Surrogate-model predictions

hexagonal lanthanum(III) oxide (space group #164), As$_{\mathrm{O}}$–Zr$_{\mathrm{La}}$ complex / ML-predicted DFT-HSE06 / E$_{b}$ ((As$_{\mathrm{O}}$-Zr$_{\mathrm{La}}$) (q = -2) formed from As$_{\mathrm{O}}$ (q = -1) + Zr$_{\mathrm{La}}$ (q = -1), energy released on pairing): 0.8 eV
cubic scandium(III) oxide (space group #206), F$_{\mathrm{O}}$–Ta$_{\mathrm{Sc}}$ complex / estimated DFT-HSE06 / E$_{b}$ (Fermi level at the conduction band minimum, energy released on pairing): 0.56 eV
w-aluminum nitride, Si$_{\mathrm{Al}}$–Zn$_{\mathrm{Al}}$ complex / ML-predicted DFT-HSE06 / E$_{b}$ (Fermi level at the conduction band minimum, energy released on pairing): 0.53 eV
IGZO (space group #10), Ca$_{\mathrm{Ga}}$–Ta$_{\mathrm{In}}$ complex, ordered alloy structure / ML-estimated DFT-HSE06 / E$_{b}$ (Fermi level at the conduction band minimum, energy released on pairing): 0.74 eV
diamond-cubic germanium, Ge-vacancy-assisted migration of Ge-site Br, singly positive / ML-estimated DFT-r2SCAN / migration barrier: 1.53 eV
tetragonal stannous oxide, O-vacancy-assisted migration of O-site S, net charge 0 / estimated DFT-r2SCAN / migration barrier: 2 eV
rutile titania (space group #136), F$_{\mathrm{i}}$–Mn$_{\mathrm{i}}$ complex / ML-predicted DFT-HSE06 (remark: shallow levels aren't counted) / trap depth E$_{c}$ − E$_{t}$ (+1/0): 0.99 eV
cubic gallium(III) arsenide, Ag$_{\mathrm{Ga}}$–Zn$_{\mathrm{Ga}}$ complex / ML-DFT-HSE06 / E$_{b}$ ((Ag$_{\mathrm{Ga}}$-Zn$_{\mathrm{Ga}}$) (q = -3) formed from Ag$_{\mathrm{Ga}}$ (q = -2) + Zn$_{\mathrm{Ga}}$ (q = -1), energy released on pairing): -0.58 eV
3C-silicon carbide (space group #216), Ga$_{\mathrm{C}}$–Lu$_{\mathrm{C}}$ complex / ML-predicted DFT-HSE06 (remark: shallow levels aren't counted) / trap level E$_{t}$ − E$_{v}$ (0/-1): 2 eV
bixbyite indium sesquioxide, Si$_{\mathrm{O}}$–V$_{\mathrm{O}}$ complex / surrogate DFT-HSE06 / E$_{b}$ (Fermi level at the host's own trapped hole's level, energy released on pairing): -2.66 eV
hafnon (hafnium orthosilicate), C$_{\mathrm{O}}$–Cl$_{\mathrm{O}}$ complex / surrogate DFT-HSE06 (remark: shallow levels aren't counted) / trap level E$_{t}$ − E$_{v}$ (+7/+5): 1.36 eV
fcc aluminum, O$_{\mathrm{i}}$ diffusion / ML-estimated DFT-r2SCAN / migration barrier: 0.74 eV
cubic diamond (carbon), H$_{\mathrm{i}}$–N$_{\mathrm{i}}$ complex / ML-DFT-HSE06 (remark: shallow levels aren't counted) / trap level E$_{t}$ − E$_{v}$ (0/-1): 4.67 eV
o-hafnium dioxide (space group #29), Cd$_{\mathrm{Hf}}$–Y$_{\mathrm{Hf}}$ complex / estimated DFT-HSE06 (remark: shallow levels aren't counted) / trap level E$_{t}$ − E$_{v}$ (-1/-3): 1.46 eV
wurtzite gallium(III) nitride (space group #186), Si$_{\mathrm{Ga}}$–Cr$_{\mathrm{i}}$ complex / ML-predicted DFT-HSE06 / E$_{b}$ ((Si$_{\mathrm{Ga}}$-Cr$_{\mathrm{i}}$) (q = +1) formed from Si$_{\mathrm{Ga}}$ (q = +1) + Cr$_{\mathrm{i}}$ (q = 0), energy released on pairing): 0.25 eV
α-aluminium oxide, Li$_{\mathrm{Al}}$–N$_{\mathrm{O}}$ complex / ML-DFT-HSE06 / E$_{b}$ ((Li$_{\mathrm{Al}}$-N$_{\mathrm{O}}$) (q = +2) formed from Li$_{\mathrm{Al}}$ (q = 0) + N$_{\mathrm{O}}$ (q = +2), energy released on pairing): 3.73 eV
dicopper oxide (space group #224), Cd$_{\mathrm{Cu}}$–Cl$_{\mathrm{O}}$ complex / ML-DFT-HSE06 / E$_{b}$ ((Cd$_{\mathrm{Cu}}$-Cl$_{\mathrm{O}}$) (q = +2) formed from Cd$_{\mathrm{Cu}}$ (q = +1) + Cl$_{\mathrm{O}}$ (q = +1), energy released on pairing): -0.47 eV
quartz (silicon dioxide) (space group #154), As$_{\mathrm{Si}}$–Fe$_{\mathrm{i}}$ complex / surrogate DFT-HSE06 (remark: shallow levels aren't counted) / trap depth E$_{c}$ − E$_{t}$ (+1/0): 4.04 eV
diamond cubic silicon, Co$_{\mathrm{i}}$–Cr$_{\mathrm{i}}$ complex / ML-predicted DFT-HSE06 (remark: shallow levels aren't counted) / trap depth E$_{c}$ − E$_{t}$ (+2/+1): 0.71 eV
cubic yttrium(III) oxide (space group #206), Sr$_{\mathrm{Y}}$–Cu$_{\mathrm{i}}$ complex / ML-predicted DFT-HSE06 / E$_{b}$ (Fermi level at the conduction band minimum, energy released on pairing): -0.11 eV
rocksalt titanium mononitride, N-vacancy-assisted migration of N-site Fe / ML-predicted DFT-r2SCAN / migration barrier: 3.55 eV
ZrN (space group Fm-3m), Pt migration by the vacancy mechanism, rock-salt, on Zr's site, paired with a vacancy of Zr / ML-estimated DFT-r2SCAN / migration barrier: 3.65 eV
β-gallia (space group #12), Ti$_{\mathrm{Ga}}$–Ti$_{\mathrm{Ga}}$ complex / ML-predicted DFT-HSE06 / E$_{b}$ ((Ti$_{\mathrm{Ga}}$-Ti$_{\mathrm{Ga}}$) (q = +2) formed from Ti$_{\mathrm{Ga}}$ (q = +1) + Ti$_{\mathrm{Ga}}$ (q = +1), energy released on pairing): -0.31 eV
zinc-blende SiGe (space group F-43m), C on Si's site next to interstitial Si, an ordered alloy / ML-predicted DFT-HSE06 / E$_{b}$ ((C$_{\mathrm{Si}}$-Si$_{\mathrm{i}}$) (q = +2) formed from C$_{\mathrm{Si}}$ (q = 0) + Si$_{\mathrm{i}}$ (q = +2), energy released on pairing): 1 eV